Estimated by a model fitted to DFT

4H-SiC [P63mc], As on C's site next to interstitial N | surrogate HSE06 | binding energy of the complex for (As(C)–Nᵢ)⁰ formed from As(C)⁺ + Nᵢ⁻ (positive means attraction) 0.38 eV
zinc-blende GaAs [F-43m], Br on As's site next to Na on Ga's site | ML-estimated HSE06 | binding energy of the complex for Fermi level at the valence band maximum (positive means attraction) 1.42 eV
zircon-type ZrSiO₄, Coᵢ–Nb(Si) complex | ML-HSE06 | binding energy of the complex for (Nb(Si)–Coᵢ)⁴⁺ formed from Nb(Si)⁺ + Coᵢ³⁺ (positive means attraction) -0.88 eV
ordered Hf₀.₅Zr₀.₅O₂ [Pc], La(Zr)–Ca(Zr) complex, ordered arrangement of the alloy atoms | ML-predicted HSE06 | binding energy of the complex for (Ca(Zr)–La(Zr))⁻ formed from Ca(Zr)⁰ + La(Zr)⁻ (positive means attraction) 0.4 eV
alpha-quartz silica, Sn(Si)–Sn(Si) complex | surrogate HSE06 | binding energy of the complex for neutral pair from neutral constituents (positive means attraction) -0.15 eV
alumina [R3̄c], diffusion of the P(O)-Va(O) complex, corundum, 1+ charge state | ML-predicted HSE06 | migration barrier 2.67 eV
monoclinic ZrO2 [P21/c], Zn on Zr's site next to interstitial Ni | ML-predicted HSE06 | binding energy of the complex for (Zn(Zr)–Niᵢ)³⁺ formed from Zn(Zr)⁰ + Niᵢ³⁺ (positive means attraction) 1.07 eV
wurtzite aluminum nitride, Ti(Al)–As(N) complex | ML-estimated HSE06 (remark: shallow levels aren't counted) | charge-state transition level (2+/+) referenced to the VBM 0.54 eV
rutile tin dioxide [P4₂/mnm], Niᵢ–Zr(Sn) complex | surrogate HSE06 (remark: shallow levels aren't counted) | charge-state transition level (+/0) referenced to the VBM 2.56 eV
bixbyite indium oxide [Ia3̄], Zn(In)–Ni(In) complex | ML-predicted HSE06 | binding energy of the complex for (Ni(In)–Zn(In))⁺ formed from Ni(In)⁺ + Zn(In)⁰ (positive means attraction) 0.69 eV
titanium dioxide [P4₂/mnm], Feᵢ diffusion, rutile, neutral charge state | ML-r2SCAN | migration barrier 0.77 eV
2H-molybdenum disulfide, La(Mo)–C(Mo) complex | ML-estimated HSE06 | binding energy of the complex for neutral pair from neutral constituents (positive means attraction) 1.56 eV
zinc-blende InP [F-43m], Sn on In's site next to interstitial N | ML-estimated HSE06 (remark: shallow levels aren't counted) | charge-state transition level (+/0) referenced to the VBM 0.43 eV
hafnium oxide [Pca2₁], Naᵢ–Cuᵢ complex | ML-estimated HSE06 | binding energy of the complex for (Cuᵢ–Naᵢ)²⁺ formed from Cuᵢ⁺ + Naᵢ⁺ (positive means attraction) 0.01 eV
LaAlO3 [R-3c], Pt migration by the interstitial mechanism, rhombohedral, charge +2 | ML-predicted r2SCAN | migration barrier 2.51 eV
β-gallium oxide [C2/m], N(O)–Ag(Ga) complex | surrogate HSE06 | binding energy of the complex for (Ag(Ga)–N(O))²⁺ formed from Ag(Ga)⁰ + N(O)²⁺ (positive means attraction) 2.56 eV
c-boron nitride, Cᵢ–P(B) complex | ML-HSE06 | binding energy of the complex for (P(B)–Cᵢ)⁺ formed from P(B)²⁺ + Cᵢ⁻ (positive means attraction) 3.1 eV
hexagonal La2O3 [P-3m1], Ge on La's site next to Se on O's site | ML-HSE06 (remark: shallow levels aren't counted) | charge-state transition level (3+/+) referenced to the VBM 1.54 eV
zircon-type hafnium silicate, C(O)–B(Si) complex | surrogate HSE06 (remark: shallow levels aren't counted) | charge-state transition level (2-/3-) referenced to the VBM 4.68 eV
beryllium oxide [P6₃mc], diffusion of the Cl(O)-Va(O) complex, wurtzite, 1+ charge state | ML-predicted r2SCAN | migration barrier 5.67 eV
boron arsenide [F4̄3m], Hfᵢ diffusion, zinc-blende, 1+ charge state | ML-estimated r2SCAN | migration barrier 2.96 eV
nickel monosilicide [Pnma], diffusion of the Na(Si)-Va(Si) complex, orthorhombic | ML-estimated r2SCAN | migration barrier 1.98 eV
β-Si3N4 [P63/m], Mg on Si's site next to Ta on Si's site | ML-predicted HSE06 | binding energy of the complex for Fermi level at the valence band maximum (positive means attraction) 0.69 eV
gallium antimonide [F4̄3m], diffusion of the Sn(Ga)-Va(Ga) complex, zinc-blende, neutral charge state | ML-estimated r2SCAN | migration barrier 1.68 eV
silicon-I, H(Si)–Cu(Si) complex | ML-estimated HSE06 (remark: shallow levels aren't counted) | charge-state transition level (0/-) referenced to the VBM 0.35 eV
sphalerite zinc telluride, Clᵢ–Zr(Zn) complex | ML-predicted HSE06 | binding energy of the complex for Fermi level at the conduction band minimum (positive means attraction) 0.43 eV
wurtzite gallium nitride, Sr(Ga)–Be(Ga) complex | ML-predicted HSE06 | binding energy of the complex for Fermi level at the conduction band minimum (positive means attraction) -0.12 eV
disilicon dinitride oxide [Cmc2₁], S(O)–F(O) complex | ML-HSE06 | binding energy of the complex for Fermi level in the middle of the gap (positive means attraction) 0.22 eV
alpha-quartz germanium dioxide, complex of an interstitial vanadium atom and a silicon dopant on a germanium site | ML-HSE06 | binding energy of the complex for Fermi level in the middle of the gap (positive means attraction) 0.06 eV
bixbyite scandium oxide, Cd(Sc)–C(Sc) complex | estimated HSE06 (remark: shallow levels aren't counted) | charge-state transition level (2+/+) referenced to the VBM 0.72 eV
zincblende zinc selenide [F4̄3m], Nᵢ–Hf(Zn) complex | ML-HSE06 (remark: shallow levels aren't counted) | charge-state transition level (2+/+) under the CBM 2.38 eV
calcium fluoride [Fm3̄m], Coᵢ diffusion, fluorite-type, neutral charge state | surrogate r2SCAN | migration barrier 1.05 eV